Machine-learning estimates, not calculations

estimated HSE06 gives a nearest-neighbor pair of interstitial Mn and a Si_C substitution in 4H-SiC a binding energy of the +2 complex of 1.03 eV.